These calculated values have been blurred a little, so none is exact.

Approximate r²SCAN | Mo migration by the interstitial mechanism in HfO2 (Pca21, polar orthorhombic, charge +2) (remark: If the spin changes on the way, to 2 unpaired electrons, the barrier in r2SCAN could be as low as 2.79 eV; If the spin changes on the way, to 2 unpaired electrons, the barrier in HSE06 could be as low as 2.98 eV) | migration barrier (along [1 0 0]) | about 3.11 eV
Applied to Co migration by the interstitial mechanism in GaN (P63mc, wurtzite, charge +1, unpaired electrons: 2), approximate HSE06 gives the migration barrier (within the (0 0 1) plane) as 1.36 eV.
The short answer is that the approximate HSE06 migration barrier (along [1 -1 -1]) for N migration by the vacancy mechanism in Y3Al5O12 (Ia-3d, garnet, on O's site, paired with a vacancy of O, charge -1) (remark: At the highest saddle the closed shell isn't the lowest electronic state) is about 3.68 eV.
The value we adopt for the approximate r²SCAN migration barrier (within the (0 0 1) plane) of Li interstitial migration in bulk 2H-MoS₂ (singly positive) is about 0.91 eV.
